Please note that all values here are machine-learned estimates of the indicated method's results, not actual calculations or measurements. Some random noise has been added.

The ML-estimated HSE06 hybrid DFT value of the binding energy of the complex (positive if bound) for neutral defects for Ru_Si-Fᵢ in Si is 1.2 eV.
ML-estimated HSE06 hybrid DFT binding energy (positive if they attract) (between neutral defects) for H on Si's site next to interstitial Co in diamond cubic Si (Fd-3m): about 3.4 eV.
Here the total complex binding energy (summed formation energies of the neutral constituents minus that of the neutral cluster) for a vacancy whose nearest neighbours include two Te and one Mg in diamond cubic silicon is given by ML-estimated HSE06 hybrid DFT as about 8.05 eV.
The predicted association energy for neutral defects (isolated defects minus complex) for a pair made of a vacancy on the silicon sublattice and a niobium interstitial defect in zinc-blende Si0.5Ge0.5 (ordered arrangement of the alloy atoms), using ML-estimated HSE06 hybrid DFT, is about 2.0 eV.
As for a pair made of S in an interstitial position and a substitutional Nb impurity (S$_{i}$–Nb$_{Ge}$) in germanium, the binding energy (positive if they attract) (between neutral defects) with ML-estimated HSE06 hybrid DFT comes out at 2.0 eV.
The value we adopt for the ML-estimated HSE06 hybrid DFT E_bind (neutral defects, positive = bound) of Ti at a substitutional site paired with the F interstitial (Ti_Ge–F_i) in Ge is about 2.0 eV.
This section concerns a vacancy whose nearest neighbours include one Ga and three Bi in diamond-cubic Ge (Fd-3m, No. 227), whose total association energy (energy released when the vacancy and all dopants come together, all species neutral) in ML-estimated HSE06 hybrid DFT is 5.0 eV.
The value we adopt for the ML-estimated HSE06 hybrid DFT binding energy (positive if they attract) (between neutral defects) of a palladium interstitial next to a chromium interstitial in diamond cubic silicon is 1.2 eV.
The ML-estimated HSE06 hybrid DFT functional places the neutral-interstitial binding energy for a vacancy with three As on neighbouring lattice sites in diamond-cubic Ge (Fd-3m, cubic) after capturing one Ni atom in an interstitial position at 2.5 eV.
Question: For an extra Hf atom between lattice sites attached to a vacancy whose nearest neighbours include one Ga in Ge, what is the interstitial binding energy (relative to the existing neutral cluster and a distant neutral interstitial, positive if bound) in ML-estimated HSE06 hybrid DFT? Answer: 3.1 eV.
